{"formula": "Cu2MgSe2", "sg": "P21", "xc": "ML-DFT (r2SCAN)", "total (electronic + ionic) dielectric constant": 13.2}
{"formula": "Si4H5C4N2", "sg": "C2", "case": "(310) surface", "xc": "ML-r2SCAN+rVV10", "surface formation energy [J/m2]": 1.38}
{"formula": "NaBa2TiSe4F", "sg": "I4/mcm", "xc": "ML-DFT (r2SCAN)", "estimated VBM–CBM gap [eV]": 1.48}
{"formula": "orthorhombic Y₃GaS₆", "sg": "Cmc2₁, #36", "case": "substitutional Si impurity at the Ga site (SiGa), under the most favorable growth conditions for the defect", "xc": "ML-r2SCAN with HSE06 band edges", "remark": "further charges may be stable", "formation energy with the Fermi level at midgap [eV]": -0.09}
{"formula": "AlCr4As12", "sg": "I4mm", "xc": "ML-DFT (r2SCAN)", "Drude plasma energy ħΩ_p [eV]": 1.69}
{"formula": "monoclinic Tb₃CuGa₃", "sg": "C2/m, #12", "xc": "ML-DFT (r2SCAN)", "ρ(300 K) [uOhm cm]": 86}
{"formula": "amorphous B₂₁.₁Si₁₄Zn₂.₆O₆₂.₃", "xc": "ML-r2SCAN+rVV10", "remark": "a learned potential made the glass", "elastic modulus [GPa]": 37.2}
{"formula": "La3Y2Ge2Pt4", "sg": "I-42m", "case": "neutral La vacancy, La-rich", "xc": "ML-DFT (r2SCAN)", "formation energy [eV]": 3.53}
{"formula": "amorphous Nb₁₉.₂La₇.₉Si₄.₄O₆₈.₆", "xc": "ML-r2SCAN+rVV10", "remark": "a learned potential made the glass", "formation energy relative to the pure elements [eV/atom]": -3.12}
{"formula": "Zr in the Al matrix (T = 650 K)", "xc": "ML-DFT (r2SCAN)", "grain boundary segregation free energy [eV]": -0.43}
{"formula": "amorphous CNTeH (atomic ratio C:N:Te:H = 27:9:42:22, 2.510 g/cm3)", "xc": "ML-DFT (r2SCAN)", "remark": "a learned potential made the glass", "static dielectric constant ε_0": 18.0}
{"formula": "hexagonal Zr₄TaTi₄GeC₃", "sg": "P6̄m2, #187", "xc": "ML-DFT (r2SCAN)", "Drude plasma energy ħΩ_p [eV]": 2.69}
{"formula": "orthorhombic Fe₃Sc₅O₁₂", "sg": "Fdd2, #43", "xc": "ML-DFT (r2SCAN)", "enthalpy of formation [eV/atom]": -3.03}
{"formula": "monoclinic Hf(CN₂)₂", "sg": "P2₁/c, #14", "xc": "ML-hybrid DFT (HSE06)", "estimated VBM–CBM gap [eV]": 3.31}
{"formula": "rhombohedral Er₃TaNb₂O₁₂", "sg": "R3̄, #148", "case": "(011̄2) slab", "xc": "ML-DFT (r2SCAN)", "surface formation energy [J/m2]": 1.19}
{"formula": "orthorhombic ordered In₀.₁₂₅Al₀.₈₇₅Sb", "sg": "Pmn2₁, #31", "xc": "ML-hybrid DFT (HSE06)", "high-frequency dielectric constant": 10.4}